Estimates for ideal, clean interfaces

At the ML-estimated r2SCAN+rVV10 level, strontium orthovanadate (01-12) covered by Pd5B2(100) (remark: this method failed a lab check: work of separation) shows a work of separation of 0.89 J/m².
At the ML-estimated r2SCAN+rVV10 level, Hf2Ge(211) covered by trinickel silicide (110) shows a work of separation of 4.36 J/m².
According to ML-estimated r2SCAN+rVV10, scandium(III) telluride (001) covered by molybdenum phosphide (0001) (remark: this method failed a lab check: work of separation) has a work of separation of 1.89 J/m².
According to ML-estimated r2SCAN+rVV10, Bi4Se3(0001) covered by thorium mononitride (111) has a work of separation of 2.82 J/m².
At the ML-estimated r2SCAN+rVV10 level, MnIr(101) covered by Ti5Al2C3(0001) shows a work of separation of 4.66 J/m².
At the ML-estimated r2SCAN+rVV10 level, Pnma Cr3C(011) on Cmc21 Bi2SiO5(110) (remark: this method failed a lab check: work of separation) shows a work of separation of 2.69 J/m².
At the ML-estimated r2SCAN+rVV10 level, diniobium carbide (100) covered by SrSn(010) shows a work of separation of 2.07 J/m².
At the ML-estimated r2SCAN+rVV10 level, GeAsSe(001) covered by neodymium monotelluride (100) (remark: this method failed a lab check: work of separation) shows a work of separation of 0.66 J/m².
According to ML-estimated r2SCAN+rVV10, platinum silicide (011) covered by hafnium disilicide (021) has a work of separation of 2.24 J/m².
At the ML-estimated r2SCAN+rVV10 level, P63/mcm Nb5N6(10-12) on Fm-3m Th(100) shows a work of separation of 3.02 J/m².
At the ML-estimated r2SCAN+rVV10 level, lanthanum(111) on rutile-structured titanium dioxide (110) (remark: this method failed a lab check: a work of adhesion's change between two substrates) shows a work of separation of 2.72 J/m².
According to ML-estimated r2SCAN+rVV10, Cd2GeAs4(001) covered by hafnium monosilicide (210) (remark: this method failed a lab check: work of separation) has a work of separation of 1.29 J/m².
According to ML-estimated r2SCAN+rVV10, nickel monoaluminide (110) on corundum-structured alumina(0001) (remark: this method failed a lab check: a work of adhesion's change between two substrates) has a work of separation of 1.34 J/m².
At the ML-estimated r2SCAN+rVV10 level, tantalum disilicide (0001) covered by actinium dihydride (110) shows a work of separation of 1.94 J/m².
At the ML-estimated r2SCAN+rVV10 level, I-42d CuGaS2(110) on Fm-3m Li2Se(110) shows a work of separation of 0.45 J/m².
According to ML-estimated r2SCAN+rVV10, lanthanum tantalate (100) covered by scandium trialuminide (110) (remark: this method failed a lab check: work of separation) has a work of separation of 1.58 J/m².